Predictions of a model fitted to DFT for real and hypothetical materials (not first-principles results).

With ML-r2SCAN, we obtain for a stack with a mixed oxide of silver (50%) and tantalum (50%) between amorphous SiO2 and amorphous HfO2 (remark: a learned potential made the glass; this method failed a lab check; the HfO2 is largely crystalline) a threshold voltage shift of -0.67 V.